formula  symmetry  method  bulk modulus [GPa]
Bi1 Ge4 Nb24 Sb3  Fddd  ML-r2SCAN  174
Al3 Co4 Ir8 Si6 V3  Pm  ML-r2SCAN  235
Ca3(BO3)2  Pnnm  ML-r2SCAN  99
Cu4 Mn4 Ti2 Zn4 Zr1  F222  ML-r2SCAN  110